Values estimated by a neural network for materials that may not exist (not simulated directly)

ML-r²SCAN+U and HSE06 run on ZrAgF6 [P-1] finished: ε(0) = 8
ML-r²SCAN and r²SCAN+rVV10 run on C9H12OS5 [P-1, no. 2] finished: ε(0) = 4.3
ML-r²SCAN run on CdNa6Cl8 [Fm-3m, no. 225] finished: ε(0) = 5.6
ML-r²SCAN run on Bi3Ga3La2S14 [P2/m, no. 10] finished: ε(0) = 23
ML-r²SCAN run on ordered Mg0.75Zn0.25O [Pmn21, no. 31] finished: ε(0) = 6.4
ML-r²SCAN run on TaNa5O5 [C2/c, no. 15] finished: ε(0) = 7
ML-r²SCAN and r²SCAN+rVV10 run on GaLi3P2 [Cmce, no. 64] finished: ε(0) = 15
ML-r²SCAN+U and HSE06 run on ordered Ba0.5Sr2.5FeGaO6 [P-1, no. 2] finished: ε(0) = 17
ML-r²SCANh run on layered perovskite Ti2Ca3O7 finished: ε(0) = 69
ML-HSE run on RhAl3S6 [R-3, no. 148] finished: ε(0) = 14
ML-HSE run on MoYN3 [C2/c, no. 15] finished: ε(0) = 16
ML-r²SCANh run on Ta2K2O7 [C2, no. 5] finished: ε(0) = 15
ML-r²SCAN run on Cu3CrBa3Si6B3S22 [P1, no. 1] finished: ε(0) = 10
ML-r²SCAN run on Al2BiScLa4O12 [Pm, no. 6] finished: ε(0) = 38
ML-r²SCAN and r²SCAN+rVV10 run on AgNaGeSeS2 [Cc, no. 9] finished: ε(0) = 9
ML-HSE run on ZnZrNb2O8 [C2/c] finished: ε(0) = 26